ML estimates for real and hypothetical materials:

Within ML-r²SCAN, Ca3Mg9Pd2 (space group Immm) is found to have an ε2 at 2 eV excluding the intraband (Drude) term of 6.2.

Pb2B5O9Br (space group Pnn2) was studied in ML-r²SCAN, where its band center of the strongest IR absorption equals 1100 cm⁻¹.